Formula  Space group  Method  Remark  Result
Ru₅Sc₃La₃  R3m  ML-r2SCAN  without LO-TO splitting  highest zone-center phonon frequency 247 cm-1
Pt₂Nd₂O₇  Fd-3m  ML-r2SCAN  -  static dielectric constant 15
GaPSe  R-3m  ML-r2SCAN+rVV10  -  formation energy -0.4 eV/atom
Ti₃Ac₄O₁₂  Aea2  ML-r2SCANh  -  electronic permittivity 4.7
AlCu gate on amorphous ZrO₂  -  ML-r2SCAN  a learned potential made the glass  unrelaxed work of separation 1.9 J/m²
BiGaO3/PbHf0.5Ge0.5O3 on NdGaO3(001)  -  an ML model of a dielectric-dependent hybrid + SOC  this method failed a lab check  hole barrier from the first layer into the second 0.1 eV
In0.0625Ga0.9375Sb/Al0.5Ga0.5Sb on InAs(001)  -  ML-HSE06 + SOC  this method failed a lab check  hole barrier from the first layer into the second 0.2 eV
Rh₄Ni₂Hf₂C  I4/mmm  ML-r2SCAN  -  shear modulus 102 GPa
Ir₄HfMg₃  P4/mmm  ML-r2SCAN  -  plasma frequency 6.3 eV
a-SiO₂-Y₂O₃ (molar ratio 91.9:8.1)  -  ML-HSE06  a learned potential made the glass  estimated gap with tail states 6.0 eV
K2TeO4  I4/mmm  ML-r2SCAN  -  mean lattice thermal conductivity with one isotope of each element at 300 K by the Boltzmann equation in r2SCAN 5 W/(m K)
amorphous Ge19Si7Se60S14  -  an ML model of a learned potential  -  density 3.4 g/cm³